# A fitted model's guesses for real and hypothetical materials

Compound, Symmetry, Theory, Longitudinal speed of sound [km/s]
YRh5As2, Immm, ML-DFT (r2SCAN), 5.31
CrZr2S6, C2/m, ML-r2SCAN+rVV10, 4.05